Estimated by a model fitted to DFT

[estimated hybrid DFT (HSE06)] beta-Ga2O3 (C2/m), Ca on Ga's site next to interstitial vanadium (V, which isn't a vacancy): binding energy of the complex for neutral pair from neutral constituents (positive = bound) = 3.88 eV
[ML-hybrid DFT (HSE06)] baddeleyite-type HfO₂, Be-Ca pair (BeHf–CaHf): binding energy of the complex for Be(Hf)⁰ + Ca(Hf)⁰ → (Be(Hf)–Ca(Hf))⁰ (positive = bound) = 1.64 eV
[surrogate hybrid DFT (HSE06)] 2H-WS₂, Cd-Ti pair (CdW–TiW): binding energy of the complex for Fermi energy at the valence band edge (positive = bound) = 0.54 eV
[ML-hybrid DFT (HSE06)] cubic diamond (C), Te-Be pair (Te(C)–Beᵢ): binding energy of the complex for Te(C)⁺ + Beᵢ⁺ → (Te(C)–Beᵢ)²⁺ (positive = bound) = 0.38 eV